Surrogate-model predictions

* monoclinic HfO2, W_Hf-W_Hf pair: ML-estimated HSE06 complex binding energy (W_Hf^{-1} + W_Hf^{-1} + e⁻ ⇌ (W_Hf–W_Hf)^{-3}, energy cost of separating the pair) 0.33 eV
* beta-Si3N4, Cr_i-C_i pair: ML-estimated HSE06 complex binding energy (C_i^{0} + Cr_i^{+1} ⇌ (C_i–Cr_i)^{+1}, energy cost of separating the pair) 1.9 eV
* Si-I, Ni_i-Ag_Si pair: estimated HSE06 complex binding energy (Ag_Si^{0} + Ni_i^{0} ⇌ (Ag_Si–Ni_i)^{0}, energy cost of separating the pair) 0.8 eV
* ZB InP, P_In-Ga_P pair: surrogate HSE06 complex binding energy (neutral defects, energy cost of separating the pair) 2.5 eV
* Ge-I, Cu_i-Sb_Ge pair: ML-predicted HSE06 complex binding energy (neutral defects, energy cost of separating the pair) -0.11 eV
* 4H-SiC, defect pair of a vanadium interstitial defect and a Si-on-C antisite defect: ML-HSE06 complex binding energy (Si_C^{0} + vanadium_i^{+3} ⇌ (Si_C–vanadium_i)^{+3}, energy cost of separating the pair) 1.35 eV
* alpha-quartz SiO2, P_Si-Cd_Si pair: ML-predicted HSE06 complex binding energy (neutral defects, energy cost of separating the pair) 6.36 eV
* bixbyite Sc2O3, Na_i-Zn_Sc pair: ML-HSE06 complex binding energy (Zn_Sc^{0} + Na_i^{+1} ⇌ (Zn_Sc–Na_i)^{+1}, energy cost of separating the pair) 0.55 eV